ML-r2SCAN gives the crystalline Hf₃WN₄/amorphous ZrO₂ interface, with 4.5 interfacial O atoms per nm² (remark: a learned potential made the glass) a rigid work of separation of 5.53 J m-2.
ML-r2SCAN gives the Au₃Ag/amorphous SiO₂ interface (remark: a learned potential made the glass) a rigid work of separation of 0.18 J m-2.
ML-r2SCAN predicts that the crystalline Nb₃VC₄/amorphous Al₂O₃ interface (remark: a learned potential made the glass) has a rigid work of separation of 1.07 J m-2.
ML-r2SCAN predicts that the Au₃Pt/amorphous HfSiO₄ interface (remark: a learned potential made the glass) has a rigid work of separation of 0.35 J m-2.
ML-r2SCAN gives Rh3Sr on amorphous ZrO2 (remark: a learned potential made the glass) a rigid work of separation of 2.41 J m-2.
ML-r2SCAN gives the crystalline Ta₃HfN₄/amorphous HfO₂ interface (remark: a learned potential made the glass) a rigid work of separation of 1.23 J m-2.
ML-r2SCAN gives the TaSb/amorphous SiO₂ interface (remark: a learned potential made the glass) a rigid work of separation of 0.10 J m-2.
ML-r2SCAN predicts that V3Ti on amorphous HfO2 (remark: a learned potential made the glass) has a rigid work of separation of 3.82 J m-2.
ML-r2SCAN gives crystalline HfWC2 on amorphous ZrO2 (remark: a learned potential made the glass) a rigid work of separation of 2.20 J m-2.
ML-r2SCAN predicts that the crystalline WAlC₂/amorphous HfO₂ interface, with 4.5 interfacial O atoms per nm² (remark: a learned potential made the glass) has a rigid work of separation of 3.43 J m-2.
ML-r2SCAN gives the Tl₃In/amorphous SiO₂ interface (remark: a learned potential made the glass) a rigid work of separation of 0.09 J m-2.
ML-r2SCAN gives BiY on amorphous HfO2 (remark: a learned potential made the glass) a rigid work of separation of 1.96 J m-2.